Predictions of a model fitted to DFT for materials that may not exist.

ordered Mg₀.₂Cd₀.₈Te (I-4m2, tetragonal), phosphorus-on-tellurium substitution (PTe) by an ML model of the study of a defect (r2SCAN+rVV10, against HSE06's band edges, with one trapped carrier's self-interaction removed) (remark: further charges may be stable) -> ΔE_f of the defect at midgap under optimal growth conditions for its formation 0.54 eV
ordered Mg₀.₅Cd₀.₅Se₀.₅Te₀.₅ (P3m1, trigonal), dysprosium-on-cadmium substitution (DyCd), in the growth that favours it most by ML-r2SCAN with HSE06 band edges (remark: further charges may be stable) -> E_form (E_F at midgap) 0.78 eV
BrOPr (P4/nmm, tetragonal), hydrogen interstitial defect (Hᵢ), in the growth that favours it most by ML-r2SCAN+rVV10 with HSE06 band edges (remark: further charges may be stable) -> E_form (E_F at midgap) 1.55 eV
GeS₇Sb₄ (P2₁/m, monoclinic), fluorine-on-sulfur substitution (FS), in the growth that favours it most by ML-r2SCAN+rVV10 with HSE06 band edges (remark: further charges may be stable) -> E_form (E_F at midgap) 0.30 eV
ordered Ba₀.₇₅Sr₀.₂₅TiO₃ (I4mm, tetragonal), indium-on-titanium substitution (InTi) by an ML model of the study of a defect (r2SCAN, against HSE06's band edges) (remark: further charges may be stable) -> ΔE_f of the defect at midgap under optimal growth conditions for its formation 0.01 eV
AgInMg₂S₄ (I-42m, tetragonal), hydrogen interstitial defect (Hᵢ), in the growth that favours it most by ML-r2SCAN with HSE06 band edges (remark: further charges may be stable) -> E_form (E_F at midgap) 1.36 eV
FeP₄ (C2/c, monoclinic), hydrogen interstitial defect (Hᵢ) by an ML model of the study of a defect (r2SCAN, against HSE06's band edges) (remark: further charges may be stable) -> ΔE_f of the defect at midgap under optimal growth conditions for its formation 1.57 eV
C₂O₆Ti (I-42d, tetragonal), copper-on-titanium substitution (CuTi), in the growth that favours it most by ML-r2SCAN with HSE06 band edges (remark: further charges may be stable) -> E_form (E_F at midgap) 1.92 eV
Rb₂Se₂ (P-62m, hexagonal), hydrogen interstitial defect (Hᵢ), in the growth that favours it most by ML-r2SCAN+rVV10 with HSE06 band edges (remark: further charges may be stable) -> E_form (E_F at midgap) 0.85 eV
wolframite-type O₄WZn, hydrogen interstitial defect (Hᵢ), in the growth that favours it most by ML-r2SCAN with HSE06 band edges (remark: further charges may be stable) -> E_form (E_F at midgap) -0.22 eV
Ag₂CdGeSe₂Te₂ (C2, monoclinic), gold interstitial defect (Auᵢ), in the growth that favours it most by ML-r2SCAN+rVV10 with HSE06 band edges (remark: further charges may be stable) -> E_form (E_F at midgap) 0.99 eV
ordered Ba₂.₅Ca₂.₅Sn₀.₅Ge₀.₅P₂ (P-1, triclinic), nitrogen-on-phosphorus substitution (NP), in the growth that favours it most by ML-r2SCAN with HSE06 band edges (remark: further charges may be stable) -> E_form (E_F at midgap) 1.37 eV